According to ML-r2SCAN+rVV10, Al(111) on LiNbO3(11−20) (lithium niobate structure) (remark: this method failed a lab check) has a work of separation of 1.15 J/m².
At the ML-r2SCAN+rVV10 level, CuZn(110) on MgF2(101) (rutile structure) (remark: this method failed a lab check) shows a work of separation of 0.44 J/m².
According to ML-r2SCAN+rVV10, the gallium(010)–calcium zirconate (001) (orthorhombic perovskite structure) interface (remark: this method failed a lab check) has a work of separation of 1.06 J/m².
According to ML-r2SCAN+rVV10, the strontium(111)–sodium chloride (110) (rock salt structure) interface (remark: this method failed a lab check) has a work of separation of 0.42 J/m².
At the ML-r2SCAN+rVV10 level, W(110) on Ni2Si(100) (Co2Si structure) (remark: this method failed a lab check) shows a work of separation of 4.65 J/m².
At the ML-r2SCAN+rVV10 level, the cadmium(0001)–VSi-ended trivanadium silicide (001) (A15 structure) interface (remark: this method failed a lab check) shows a work of separation of 2.22 J/m².
According to ML-r2SCAN+rVV10, the bismuth(0001)–B-ended tantalum diboride (0001) (aluminium diboride structure) interface (remark: this method failed a lab check) has a work of separation of 0.82 J/m².
At the ML-r2SCAN+rVV10 level, the strontium(111)–magnesium oxide (110) (rock salt structure) interface (remark: this method failed a lab check) shows a work of separation of 1.54 J/m².
According to ML-r2SCAN+rVV10, the sodium(110)–zirconium nitride (110) (rock salt structure) interface (remark: this method failed a lab check) has a work of separation of 1.48 J/m².
At the ML-r2SCAN+rVV10 level, the molybdenum(110)–platinum silicide (210) (MnP structure) interface (remark: this method failed a lab check) shows a work of separation of 3.75 J/m².
At the ML-r2SCAN+rVV10 level, the gallium(010)–molybdenum dioxide (010) (tugarinovite structure) interface (remark: this method failed a lab check) shows a work of separation of 1.23 J/m².
According to ML-r2SCAN+rVV10, the nickel(111)–dititanium nitride (101) (anti-rutile structure) interface (remark: this method failed a lab check) has a work of separation of 3.63 J/m².
At the ML-r2SCAN+rVV10 level, the silver(001)–dimolybdenum nitride (101) (anti-anatase structure) interface (remark: this method failed a lab check) shows a work of separation of 2.13 J/m².
At the ML-r2SCAN+rVV10 level, Sn(100) on LiCl(001) (rock salt structure) (remark: this method failed a lab check) shows a work of separation of 0.25 J/m².
According to ML-r2SCAN+rVV10, Os(0001) on BaO(110) (rock salt structure) (remark: this method failed a lab check) has a work of separation of 1.28 J/m².
According to ML-r2SCAN+rVV10, the CuPd(110)–magnesium fluoride (101) (rutile structure) interface (remark: this method failed a lab check) has a work of separation of 0.58 J/m².